1. La2PbS4 (Fd-3m): ML-DFT (r2SCAN) effective hole mass 0.99 mₑ
2. CaMg3P4Zn2 (P2/m): ML-DFT (r2SCAN) effective hole mass 0.53 mₑ
3. Ca3S2Te (P1): ML-r²SCAN+rVV10 effective hole mass 0.81 mₑ
4. CaMoSbO6 (C2/c): ML-r²SCAN+U effective hole mass 7.8 mₑ
5. Sr2V4SiO14 (P-1): ML-DFT (r2SCAN) effective hole mass 6.3 mₑ
6. RbCaTaS4 (P21/m): ML-r²SCAN+rVV10 effective hole mass 1.42 mₑ
7. Ac3GeKTe3 (P21/m): ML-r²SCAN+rVV10 effective hole mass 0.89 mₑ
8. MoNbO6Sr2 (Fm-3m): ML-r²SCAN+U effective hole mass 1.51 mₑ
9. K3Rb2La2Zn2In13As14 (C2/c): ML-DFT (r2SCAN) effective hole mass 0.71 mₑ
10. La2O6Se (C2/c): ML-DFT (r2SCAN) effective hole mass 3.09 mₑ
11. Al8Nd2O15 (Pcca): ML-DFT (r2SCAN) effective hole mass 7.2 mₑ
12. AuGaS2 (I-42d): ML-DFT (r2SCAN) effective hole mass 0.78 mₑ
13. HgS4SiSr (Pnn2): ML-DFT (r2SCAN) effective hole mass 1.34 mₑ
14. GeO5Rb2Ti (P4/nmm): ML-DFT (r2SCAN) effective hole mass 2.80 mₑ
15. K2PbSSe (P21/m): ML-r²SCAN+rVV10 effective hole mass 1.03 mₑ
16. CuFrLa2S4 (Cmcm): ML-r²SCAN+rVV10 effective hole mass 2.24 mₑ
17. Br5Na5O4Sb4Sr6 (P3): ML-r²SCAN+rVV10 effective hole mass 0.97 mₑ
18. C13H12N4O4 (P21): ML-r²SCAN+rVV10 effective hole mass 9.2 mₑ
19. K2Ni3(HPO3)4 (P3221): ML-r²SCAN+U effective hole mass 9.9 mₑ
20. Lu2O7Ti2 (P-1): ML-DFT (r2SCAN) effective hole mass 6.4 mₑ
21. AcNbO4 (I41/amd): ML-DFT (r2SCAN) effective hole mass 2.82 mₑ
22. Pb2UO2(VO4)2 (P-1): ML-DFT (r2SCAN) effective hole mass 2.62 mₑ
23. CsF6ORe (P21/c): ML-DFT (r2SCAN) effective hole mass 44 mₑ
24. CaMnO2 (P-421m): ML-r²SCAN+U effective hole mass 4.1 mₑ
25. InKMgS3 (Cmcm): ML-DFT (r2SCAN) effective hole mass 1.48 mₑ
26. C4H2N2CuO5S (P21): ML-r²SCAN+rVV10 effective hole mass 10.0 mₑ
27. Na2Li2CaBr6 (P1): ML-r²SCAN+rVV10 effective hole mass 2.65 mₑ
28. Sr3Ti2SnO9 (P1): ML-DFT (r2SCAN) effective hole mass 2.33 mₑ
29. MgO2Sr (Pna21): ML-r²SCAN, averaged at 300 K, over all directions mean hole effective mass mh* 4.0 mₑ
30. BaNaScSeTe2 (C2/m): ML-r²SCAN+rVV10 effective hole mass 0.55 mₑ
31. K3Cd2ZnF9 (P-3m1): ML-DFT (r2SCAN) effective hole mass 1.31 mₑ
32. K9S4Sb3Se8 (P321): ML-DFT (r2SCAN) effective hole mass 4.8 mₑ